Learned estimates of DFT results for real and hypothetical materials (not first-principles results)

Compound	Symmetry	Theory	CIELAB lightness L*
tetragonal HfScAs₂	I4₁/amd, no. 141	ML-r2SCAN	66
Mn2Ni	Cmcm	ML-r2SCAN	79
orthorhombic Al₃VTi₄	Pmma, no. 51	ML-r2SCAN	79
Ta3Ti3In2N4	P4/mmm	ML-r2SCAN	80
tetragonal Zn₂AgNi₂	P4/mbm, no. 127	ML-r2SCAN	78
monoclinic Pd₃Ga₆Be₃Sc₈Hf₄	Pm, no. 6	ML-r2SCAN	77
Hf2Rh5As	Pbam	ML-r2SCAN	78
monoclinic Co₂TaB₂	C2/m, no. 12	ML-r2SCAN	78
monoclinic PdAg₂In₂Sc	Cm, no. 8	ML-r2SCAN	81
tetragonal Ga₃Zn	P4/mmm, no. 123	ML-r2SCAN	97
Zr2CrMoRh5	C2/m	ML-r2SCAN	81
tetragonal PtW₄Si	P4/mcc, no. 124	ML-r2SCAN	79
tetragonal SnPd₁₂La₃	P4/mmm, no. 123	ML-r2SCAN	76
orthorhombic Mg₃InSb₆Pt₂	Pmmn, no. 59	ML-r2SCAN+rVV10	79
tetragonal Zr₂In₃Si₄Ni₁₅Rh₄	I4mm, no. 107	ML-r2SCAN	80
Sc7Te2P3Se2	I4mm	ML-r2SCAN	60
tetragonal Au₂PdMn	P4/mmm, no. 123	ML-r2SCAN	81
rhombohedral Sc₄Ge₃In	R-3m, no. 166	ML-r2SCAN	77
orthorhombic Y₃Se₂S	Immm, no. 71	ML-r2SCAN	83
Nb6Al9Ge6W8Au3	R-3m	ML-r2SCAN	77
SrZn2SnAs	Pmna	ML-r2SCAN	73
orthorhombic Cd₂Mg₂Zr	Cmc2₁, no. 36	ML-r2SCAN	81
monoclinic Pt₆Ag₂Pd	C2/m, no. 12	ML-r2SCAN	87
rhombohedral Cu₃Ni	R-3m, no. 166	ML-r2SCAN	85
rhombohedral Bi₈Ca₃HfMg₄	R-3m, no. 166	ML-r2SCAN	74
rhombohedral Ga₃AuTa₂	R3m, no. 160	ML-r2SCAN	77
monoclinic PtWLa₄	C2/c, no. 15	ML-r2SCAN	80
orthorhombic InFeDy	Pnma, no. 62	ML-r2SCAN	77
orthorhombic SnNiDy	Pnma, no. 62	ML-r2SCAN	72
Sr5In4Cu	P4/mmm	ML-r2SCAN	82
trigonal Ta₃TiP₂C₂	P3m1, no. 156	ML-r2SCAN	77
orthorhombic Mo₆GaIn₃Al₂Gd₄	Immm, no. 71	ML-r2SCAN	78